Machine-learning estimates, not calculations

low quartz (SiO2), Se_O-C_i pair by surrogate HSE06 -> neutral-state association energy 1.06 eV
InGaZnO4 (P2/m), nearest-neighbour pair of one Sc atom in place of a host Ga atom and a single Ti atom replacing Ga, an ordered alloy by ML-HSE06 -> binding energy (positive if they attract) (Sc_Ga(0) + Ti_Ga(+1) → Sc_Ga–Ti_Ga(+1)) 0.12 eV